Machine-learning estimates, not calculations

| compound | functional | remark | work of separation [J/m²] |
|---|---|---|---|
| rhombohedral Sb₂Te₃(0001) with a hexagonal NdGa₂(101̄1) overlayer | estimated r2SCAN+rVV10 | this method failed a lab check: work of separation | 0.9 |